Approximate values: calculated results with some random noise added.

The approximate HSE06 data give the binding energy (positive if they attract) (Fermi level at the conduction band's bottom) for a defect pair of a tantalum atom occupying a hafnium lattice site and a scandium atom occupying a hafnium lattice site in HfO$_2$ (Pca2$_1$, orthorhombic) (remark: some electrons of Sc_Hf–Ta_Hf(-8) may be the host's own; Sc_Hf–Ta_Hf(-8) may not be converged; some electrons of Ta_Hf(-5) may be the host's own; Ta_Hf(-5) may not be converged) as -0.15 eV.
For the binding energy (positive if they attract) (B_Si(-1) + Zn_Si(+1) → B_Si–Zn_Si(0)) of a defect pair of a substitutional zinc atom and a substitutional boron atom in diamond cubic Si, approximate HSE06 yields about 0.0 eV.
This section concerns a defect pair of a sulfur atom occupying an oxygen lattice site and a nitrogen atom occupying an oxygen lattice site in monoclinic HfO$_2$ (P2$_1$/c, monoclinic) (remark: the host may rearrange around N_O–S_O(+3); a level of N_O–S_O may be missing), whose binding energy (positive if they attract) (N_O(+1) + S_O(+2) → N_O–S_O(+3)) in approximate HSE06 is about 1.59 eV.
Result for a defect pair of a sulfur atom occupying an arsenic lattice site and a magnesium atom occupying a gallium lattice site in ZB GaAs, approximate HSE06 level, binding energy (positive if they attract) (Fermi level at the conduction band's bottom): about 1.24 eV.
The binding energy (positive if they attract) (Fermi level at the valence band's top) for a defect pair of interstitial hydrogen and a beryllium atom occupying a gallium lattice site in zinc-blende GaSb (F$\bar{4}$3m, cubic), according to approximate HSE06, is about 0.64 eV.
Approximate r2SCAN puts the binding energy (positive if they attract) (In_Hf(-1) + v_O(-2) → In_Hf–v_O(-3)) for a defect pair of a vacancy on the oxygen sublattice and an indium atom occupying a hafnium lattice site in m-HfO$_2$ at about 1.6 eV.
Approximate HSE06 | a defect pair of a single vacancy and a substitutional germanium atom in diamond (C) | binding energy (positive if they attract) (Ge_C(0) + v_C(-1) → Ge_C–v_C(-1)) | 6.3 eV
System: a defect pair of a magnesium atom occupying a silicon lattice site and an arsenic atom occupying a silicon lattice site in 4H-SiC; functional: approximate HSE06; binding energy (positive if they attract) (Fermi level at the valence band's top): -0.3 eV.
For a defect pair of a single vacancy and a substitutional phosphorus atom in Si-I (remark: the host may rearrange around v_Si(-2)), the binding energy (positive if they attract) (P_Si(+1) + v_Si(-2) → P_Si–v_Si(-1)) at the approximate HSE06 level of theory is 1.45 eV.
Turning to a defect pair of a germanium atom occupying an aluminum lattice site and a calcium atom occupying an aluminum lattice site in alpha-Al$_2$O$_3$ (R$\bar{3}$c, rhombohedral), the approximate PBE0 binding energy (positive if they attract) (Ca_Al(0) + Ge_Al(+1) → Ca_Al–Ge_Al(+1)) amounts to 0.45 eV.
